Rough figures, taken from calculations and perturbed at random

approximate HSE06 predicts that a complex of a single P atom replacing C and Si substituting for C at nearest-neighbour separation in 4H-SiC has an energy lowering upon pairing, P_C(+1) + Si_C(0) → P_C–Si_C(+1) of 0.21 eV.
approximate HSE06 predicts that Be on B's site next to Be on B's site in cubic BN (remark: a level of Be_B–Be_B(0) may be missing) has a binding energy for Be_B(-1) + Be_B(-1) + 2 h⁺ → Be_B–Be_B(0) of 0.85 eV.
approximate HSE06 gives the Si-on-Ga substitution immediately neighbouring Zn on the Ga sublattice in β-Ga2O3 a complex binding energy with E_F at the host's own trapped hole's level of -0.23 eV.
approximate HSE06 predicts that La at an Al site paired with a vacant O site in α-Al2O3 (R-3c) (remark: a lower state of La_Al–v_O(+3) may be missing) has a fixed-charge binding energy for La_Al(+1) + v_O(+2) → La_Al–v_O(+3) of 2.3 eV.
approximate HSE06 predicts that La substituting for Sr beside La on the Sr site in tetragonal SrTiO3 (remark: sensitive to the host's soft mode; the perfect host can distort, which the reference lacks) has a binding energy of the pair in charge state +2 of -0.52 eV.
approximate HSE06 predicts that Zn on Ga's site next to a vacancy of In in InGaZnO4 (P2/m) (an ordered alloy) (remark: Zn_Ga–v_In(0) can rearrange into a lower defect; the host may rearrange around Zn_Ga–v_In(0); Zn_Ga–v_In can rearrange into a lower defect; the host may rearrange around v_In(0)) has a binding energy (positive if they attract) (Zn_Ga(0) + v_In(0) → Zn_Ga–v_In(0)) of 1.37 eV.
approximate HSE06 gives Mg on Hf's site next to Ti on Hf's site in Hf0.5Zr0.5O2 in hafnia's polar orthorhombic form, with Hf and Zr in alternate (001) planes a binding energy evaluated at the conduction band's bottom of -0.19 eV.
approximate HSE06 predicts that Te on the Si sublattice and O at an interstitial site on neighbouring sites in Si-I has a binding energy with pair and constituents neutral of -0.03 eV.
approximate HSE06 predicts that the first-neighbour pair formed by the La-on-Hf substitution and a single Sc atom replacing Hf in polar orthorhombic HfO2 (remark: the host may rearrange around La_Hf–Sc_Hf(0)) has a binding energy of the 0 complex of 1.51 eV.
approximate HSE06 predicts that interstitial Be directly beside the Be-on-Ga substitution in wurtzite GaN has a neutral complex dissociation energy of 5.14 eV.
approximate HSE06 gives a complex of substitutional S on the N site and a single Ca atom replacing Al at nearest-neighbour separation in wurtzite AlN (P63mc) a binding energy (positive if they attract) (Ca_Al(+1) + S_N(+1) → Ca_Al–S_N(+2)) of -0.43 eV.
approximate HSE06 predicts that an oxygen atom at an interstitial site beside interstitial hydrogen in cubic Y2O3 has an energy gain upon H_i(+1) + O_i(-2) → H_i–O_i(-1) of 0.89 eV.
approximate HSE06 predicts that a single Al atom replacing Ge immediately neighbouring the Hf_Ge substitutional defect in quartz-type GeO2 has a binding energy for Al_Ge(-1) + Hf_Ge(0) → Al_Ge–Hf_Ge(-1) of -0.29 eV.
approximate HSE06 predicts that the C_Si-K_i pair in α-quartz SiO2 (P3221) (remark: the host may rearrange around C_Si–K_i(-1); some electrons of C_Si(-2) may be the host's own; the host may rearrange around C_Si(-2); the host may rearrange around K_i(-1)) has a pair binding energy for a Fermi level at the conduction band's bottom of 1.74 eV.
approximate HSE06 predicts that a single O vacancy in the first coordination shell of a single O vacancy in wurtzite ZnO (remark: v_O–v_O(+4) may not be converged) has a fixed-charge binding energy (q = +4) of -1.43 eV.
approximate HSE06 gives C on O's site next to Y on Zr's site in monoclinic ZrO2 (remark: C_O–Y_Zr(+5) may not be converged; C_O(+6) may not be converged) a binding energy of the pair in charge state +5 of 1.58 eV.
approximate HSE06 gives the F_O-Y_Sn pair in tetragonal SnO (remark: F_O–Y_Sn(+2) has rearranged away from the named sites) a binding energy of the complex formed via F_O(+1) + Y_Sn(+1) → F_O–Y_Sn(+2) of 0.22 eV.
approximate HSE06 predicts that the 1NN complex of one Si atom in place of a host Sc atom with the H interstitial in C-type Sc2O3 has a binding energy (positive if they attract) (Si_Sc(-1) + H_i(-1) → Si_Sc–H_i(-2)) of -0.6 eV.
approximate HSE06 gives silicon on the carbon site paired with a C_i interstitial in C (Fd-3m) a binding energy for all-neutral constituents of 0.83 eV.
approximate HSE06 predicts that the F_O-V_O complex in rock-salt MgO has a defect-pair binding energy for F_O(+1) + v_O(0) → F_O–v_O(+1) of -0.18 eV.
approximate HSE06 gives Sn substituting for Ga in the first coordination shell of the Te-on-As substitution in zinc-blende GaAs (F-43m) a E_B (neutral) of -0.12 eV.
approximate HSE06 gives the Ge_La-O_i complex in hexagonal La2O3 a binding energy (positive if they attract) (Ge_La(+1) + O_i(+1) → Ge_La–O_i(+2)) of 0.19 eV.